Estimates for ideal, clean interfaces

formula & method & W_sep [J/m^2] \\
\hline
Nb₃Si₂(110)/LaPt₂(110) interface & ML-estimated r2SCAN+rVV10 & 3.94 \\
NaHoS₂(101̄4)/t-HfO₂(001) interface & ML-estimated r2SCAN+rVV10 & 0.74 \\